Estimated by a model fitted to DFT

P42/mnm IrO2(100) on I4/mcm Ta2Ni(110) was studied in surrogate r2SCAN+rVV10, where its work of separation equals 6.3 J/m².
the Zr(0001)/Y-terminated YB₂(112̄1) (aluminium diboride structure) interface was studied in surrogate r2SCAN+rVV10 (remark: this method has passed no lab check, and failed one on pairs that react), where its work of separation equals 2.5 J/m².
Within surrogate r2SCAN+rVV10, Cu₃Au(100) (Pm3̄m) covered by Ti₃AlC(100) (Pm3̄m) is found to have a work of separation of 3.2 J/m².
Within surrogate r2SCAN+rVV10, R-3m CdCl2(0001) on R-3m RbDyO2(10-14) is found to have a work of separation of 0.3 J/m².
Within surrogate r2SCAN+rVV10, ZrS₃(001) (P2₁/m) covered by TlF(100) (Pbcm) is found to have a work of separation of 0.3 J/m².
Within surrogate r2SCAN+rVV10, NbN(101̄1) (P6̄m2) covered by VIr₃(100) (Pm3̄m) is found to have a work of separation of 5.1 J/m².
GaSe(0001) (P6̄m2) covered by Nb₄O₅(100) (P4₂/nmc) was studied in surrogate r2SCAN+rVV10 (remark: this method failed a lab check: work of separation), where its work of separation equals 0.7 J/m².
Within surrogate r2SCAN+rVV10, Ba₂ZrS₄(001) (I4/mmm) covered by CaCN₂(011̄2) (R3̄m) is found to have a work of separation of 0.5 J/m².
MgSe(100) (Fm3̄m) covered by BaS(100) (Fm3̄m) was studied in surrogate r2SCAN+rVV10, where its work of separation equals 0.5 J/m².
Within surrogate r2SCAN+rVV10, LaZn₅(112̄1) (P6/mmm) covered by TiC(100) (Fm3̄m) is found to have a work of separation of 2.2 J/m².
Within surrogate r2SCAN+rVV10, P6/mmm SrAg5(11-21) on Cm AlGa3N4(010) [wurtzite (11-20)] (remark: this method failed a lab check: work of separation) is found to have a work of separation of 1.4 J/m².
Within surrogate r2SCAN+rVV10, Sn(110) (I4₁/amd) covered by La(0001) (P6₃/mmc) is found to have a work of separation of 2.3 J/m².
Pa(101) (I4/mmm) covered by NbAs(101) (I4₁md) was studied in surrogate r2SCAN+rVV10, where its work of separation equals 3.6 J/m².
GaP(110) (F4̄3m) covered by YB₁₂(110) (Fm3̄m) was studied in surrogate r2SCAN+rVV10 (remark: this method failed a lab check: work of separation), where its work of separation equals 2.3 J/m².
Within surrogate r2SCAN+rVV10, P-3m1 CaZn2P2(0001) on R-3m GaGeTe(0001) is found to have a work of separation of 0.5 J/m².
P63/mmc Tc(10-11) on P42/mnm MoO2(101) was studied in surrogate r2SCAN+rVV10, where its work of separation equals 3.4 J/m².
YOF(0001) (R3̄m) covered by RbO(011) (Immm) was studied in surrogate r2SCAN+rVV10, where its work of separation equals 0.2 J/m².
Within surrogate r2SCAN+rVV10, RuSi(100) (P2₁3) covered by AuBr(001) (P4₂/ncm) is found to have a work of separation of 0.7 J/m².
Within surrogate r2SCAN+rVV10, HfS₃(001) (P2₁/m) covered by Zr₅Te₆(112̄0) (P3̄m1) (remark: this method failed a lab check: work of separation) is found to have a work of separation of 1.1 J/m².
Within surrogate r2SCAN+rVV10, InGaP₂(112) (P4̄m2) [zincblende (110)] covered by Ti₃AlC(110) (Pm3̄m) (remark: this method failed a lab check: work of separation) is found to have a work of separation of 3.1 J/m².
Within surrogate r2SCAN+rVV10, P63/mmc Co(0001) on P63/mmc MnBi(10-10) is found to have a work of separation of 2.4 J/m².
I41/amd YPO4(100) on P-3m1 SrZn2P2(0001) was studied in surrogate r2SCAN+rVV10, where its work of separation equals 0.6 J/m².
Within surrogate r2SCAN+rVV10, Fm-3m GdSb(100) on Cmmm BiTi8O7(010) is found to have a work of separation of 1.5 J/m².
Within surrogate r2SCAN+rVV10, SrSn(001) (Cmcm) covered by Pt₂B(0001) (P6₃/mmc) is found to have a work of separation of 2.5 J/m².